Formula; Symmetry; Theory; Remark; Predicted band gap [eV]
Cd3TeS2; Imm2; ML-HSE; -; 1.50
InMgCsF6; P-1; ML-HSE; -; 7.23
GaAl8O2F23; P-31m; ML-HSE; -; 7.71
NaSrF3; Cmmm; ML-HSE; -; 8.29
ZrBeN2; R-3m; ML-HSE; -; 2.15
C10H7FP2O2; P2_1; ML-HSE; -; 4.40
Ni3GaCr4O14; Fd-3m; ML-HSE; -; 0.00
Ba3Mg2Si2N6; C2/c; ML-HSE; -; 2.92
ScCa2AsN4; P2/c; ML-HSE; -; 2.50
Rb6Sn8SbAu; Pmmn; ML-HSE; -; 1.01
Sc2GeO2S3; Pnma; ML-HSE; -; 3.12
ordered SrNdGa0.75Al0.25O4; P1; ML-HSE; 4f levels left out; 5.52
Au2RuV; P4/mmm; ML-HSE; -; 0.00
Be4ZnSb2As3Se14; P21/m; ML-HSE; -; 0.08
Co2Ca3P4; C2/c; ML-HSE; -; 0.00
CeBeGe2S6; Pmc2_1; ML-HSE; -; 1.57
NbKC6; C2/c; ML-HSE; -; 0.11
GdPtAs; P63/mmc; ML-HSE; -; 0.00
K3CdB5O10; P21/c; ML-HSE; -; 5.64
B6H8O12Zn; P-1; ML-HSE; -; 7.20
Mn5GeS8; Cm; ML-HSE; -; 0.05
V24Y7LuO72; C2; ML-HSE; -; 4.24
C16H9MnO6; P-1; ML-G0W0 with spin-orbit coupling; -; 4.38
NbInF6; P6_1; ML-HSE; -; 4.13
Ti4H8Br9N3; P6_3/mmc; ML-HSE; -; 1.97
LaAl2Ge28; P1; ML-HSE; -; 0.00
Lu2SeSO6F2; P-1; ML-HSE; -; 6.10
Li3Cl3F; Cmcm; ML-HSE; -; 2.74
Sr6N3H2Br; P-3m1; ML-HSE; -; 2.84
ordered Al2Zn6HgTe1.5Se6.5; Pca2_1; ML-HSE; -; 1.60
Cd4Zn3Ba8Sb10; R-3; ML-HSE; -; 0.82
ordered RuTe1.625S0.375; P1; ML-HSE; -; 0.81